Estimated by a model fitted to DFT

ML-estimated r2SCAN+rVV10 gives hexagonal TaB$_2$(0001)/triclinic Ca$_2$V$_2$O$_7$(100) (remark: this method failed a lab check: work of separation) a work of separation of 2.37 J/m². ML-estimated r2SCAN+rVV10 gives hexagonal YGa$_2$(0001)/rhombohedral AlF$_3$(01-12) (remark: this method failed a lab check: work of separation) a work of separation of 1.25 J/m². ML-estimated r2SCAN+rVV10 gives TiO$_2$(100) [P4$_2$/mnm]/cubic CaSe(100) a work of separation of 0.39 J/m². ML-estimated r2SCAN+rVV10 predicts that tetragonal YSi$_2$(001)/rhombohedral La$_4$Ti$_3$O$_{12}$(10-14) (remark: this method failed a lab check: work of separation) has a work of separation of 0.95 J/m². ML-estimated r2SCAN+rVV10 gives the SiO$_2$(100) (rutile type)/Sr(001) interface (remark: this method failed a lab check: a work of adhesion's change between two substrates) a work of separation of 0.87 J/m². ML-estimated r2SCAN+rVV10 predicts that rhombohedral Ti$_5$Al$_2$C$_3$(0001)/tetragonal Si$_3$Ge(112) [diamond structure (110)] (remark: this method failed a lab check: work of separation) has a work of separation of 3.85 J/m². ML-estimated r2SCAN+rVV10 predicts that P63/mmc NiSb(10-11) on Pm-3m HfIr3(100) has a work of separation of 4.08 J/m². ML-estimated r2SCAN+rVV10 gives the SiC(110) (zinc blende type)/CuAu(101) interface (remark: this method failed its lab check) a work of separation of 2.51 J/m².